Estimated by a model fitted to DFT

compound  method  remark  result
Fd-3m LaMg2(111) on top of Fm-3m LaH2(111)  ML-predicted r2SCAN+rVV10  -  work per unit area to separate the interface into two free surfaces 1.25 J/m²
P6_3/m Nb3S4(11-20) on top of Fm-3m ZrC(100)  ML-predicted r2SCAN+rVV10  -  work per unit area to separate the interface into two free surfaces 1.3 J/m²
P6_3/mmc MoS2(0001) on top of R-3 YI3(0001)  ML-predicted r2SCAN+rVV10  -  work per unit area to separate the interface into two free surfaces 0.21 J/m²
Fd-3m ZnRh2O4(100) on top of Fd-3m ZnGa2O4(100)  ML-predicted r2SCAN+rVV10  -  work per unit area to separate the interface into two free surfaces 4.83 J/m²
Sr(001)/ZrO2(101) (tetragonal zirconia structure)  ML-predicted r2SCAN+rVV10  this method failed a lab check: a work of adhesion's change between two substrates  reversible work per unit area to separate the interface into two free surfaces 0.84 J/m²
R-3m PtCoO2(11-20) on top of Fm-3m Ag(110)  ML-predicted r2SCAN+rVV10  -  work per unit area to separate the interface into two free surfaces 1.72 J/m²
Fm-3m Ir2P(110) on top of Fddd Ag2SO4(011)  ML-predicted r2SCAN+rVV10  this method failed a lab check: work of separation  work per unit area to separate the interface into two free surfaces 1.54 J/m²
CuZn(110)/TaN-terminated Ta2N(10−11) (ε-Fe2N structure)  ML-predicted r2SCAN+rVV10  this method has passed no lab check, and failed one on pairs that react  reversible work per unit area to separate the interface into two free surfaces 2.5 J/m²
P42/mnm MoO2(100) on Fd-3m Bi2Ru2O7(111)  ML-predicted r2SCAN+rVV10  -  work per unit area to separate the interface into two free surfaces 1.06 J/m²
Pm-3m TiRu(110) on top of Pm-3m Na3OCl(100)  ML-predicted r2SCAN+rVV10  this method failed a lab check: work of separation  work per unit area to separate the interface into two free surfaces 1.96 J/m²
Fm-3m Al(111) on P6222 TaGe2(0001)  ML-predicted r2SCAN+rVV10  -  work per unit area to separate the interface into two free surfaces 2.84 J/m²
Ag(001)/HfO2(111) (baddeleyite structure)  ML-predicted r2SCAN+rVV10  this method failed a lab check: a work of adhesion's change between two substrates  reversible work per unit area to separate the interface into two free surfaces 0.73 J/m²
Im-3m Mo(100) on top of Fm-3m Co2FeAl(110)  ML-predicted r2SCAN+rVV10  -  work per unit area to separate the interface into two free surfaces 4.57 J/m²
F-43m YNiBi(110) on top of Pa-3 ZnSe2(110)  ML-predicted r2SCAN+rVV10  -  work per unit area to separate the interface into two free surfaces 2.22 J/m²
Fm-3m Ir2P(100) on Fm-3m Al(110)  ML-predicted r2SCAN+rVV10  -  work per unit area to separate the interface into two free surfaces 5.68 J/m²
P63/mmc Co(10-10) on R-3m RbErS2(10-14)  ML-predicted r2SCAN+rVV10  this method failed a lab check: work of separation  work per unit area to separate the interface into two free surfaces 1.37 J/m²